Surrogate-model predictions

CaF2 (space group Fm-3m), nearest-neighbour pair of substitutional As on the F site and O occupying one F site by ML-HSE06 => association energy for As_F(-2) + O_F(-1) → As_F–O_F(-3) -0.46 eV
h-BN (space group P63/mmc), As_B-C_N complex by ML-predicted HSE06 => binding energy evaluated at mid-gap 2.98 eV
cubic Y2O3 (space group Ia-3), Ga on O's site next to interstitial Y by ML-predicted HSE06 (remark: shallow levels aren't counted) => 0/-1 charge-state transition energy above the VBM 5.47 eV
4H-SiC (space group P63mc), copper atom at an interstitial site beside oxygen in place of one carbon atom by ML-estimated HSE06 => equilibrium binding energy at mid-gap 0.41 eV
silicon, Te on Si's site next to interstitial Cr by estimated HSE06 => complex binding energy for total charge +2 0.17 eV
Al2O3, mobile interstitial Ta with charge +5, θ-phase by ML-predicted HSE06 => activation energy for migration 2.54 eV
bixbyite Sc2O3, W at a site normally held by Sc adjacent to B at a site normally held by Sc by estimated HSE06 (remark: shallow levels aren't counted) => transition level above valence band (+2/+1) 3.19 eV
zinc-blende GaAs (space group F-43m), Zn on Ga's site next to interstitial vanadium (V, which isn't a vacancy) by ML-HSE06 => association energy for (Zn$_{\mathrm{Ga}}$–vanadium$_{\mathrm{i}}$)$^{×}$ from Zn$_{\mathrm{Ga}}$′ + vanadium$_{\mathrm{i}}^{•}$ (energy released on pairing) 0.51 eV
Hf0.5Zr0.5O2 in hafnia's polar orthorhombic form, with Hf and Zr in alternate (001) planes, Cu on the Hf site next to a Mn_i interstitial by ML-predicted HSE06 => neutral binding energy 6.25 eV
α-quartz SiO2, Ge on Si's site next to Li on Si's site by ML-predicted HSE06 => binding energy, neutral complex from neutral partners 0.57 eV
β-Si3N4, Y substituting for Si immediately neighbouring a single Mn interstitial by ML-HSE06 => binding energy (positive if they attract) (Y_Si(-1) + Mn_i(+1) → Y_Si–Mn_i(0)) 1.1 eV
cuprite Cu2O, arsenic atom occupying an oxygen site paired with a P_O substitution by estimated HSE06 => binding energy (positive if they attract) (between neutral defects) 1.22 eV